Machine-learning estimates, not calculations

{"compound": "o-HfO2", "space_group": "Pca21", "system": "Mo at a site normally held by Hf with the Si-on-O substitution as its nearest neighbour", "method": "ML-estimated HSE06", "remark": "shallow levels aren't counted", "(0/-1) level measured from the valence band maximum [eV]": 3.68}